1. Cs2FrI3 [Immm]: ML-r²SCAN + SOC energy separation of the spin-split conduction bands 0.0 meV
2. Ba2PbThO6 [R-3]: ML-r²SCAN + SOC energy separation of the spin-split conduction bands 0.0 meV
3. C26H22Ta4O4 [P-1]: ML-r²SCAN + SOC energy separation of the spin-split conduction bands 0.0 meV
4. KZnCl3 [Cmcm]: ML-r²SCAN + SOC energy separation of the spin-split conduction bands 0.0 meV